Surrogate-model predictions

{"compound": "cubic diamond (carbon)", "system": "complex of a H interstitial defect and a Cu interstitial defect (Hᵢ–Cuᵢ)", "method": "surrogate HSE06 hybrid DFT", "binding energy E_b for Cuᵢ• + Hᵢ× -> (Cuᵢ–Hᵢ)• (positive = bound) [eV]": 0.64}
{"compound": "α-alumina", "space_group": "No. 167", "system": "complex of a K substitutional on Al and a F substitutional on O (K_Al–F_O)", "method": "estimated HSE06 hybrid DFT", "binding energy E_b for neutral pair from neutral constituents (positive = bound) [eV]": 7.92}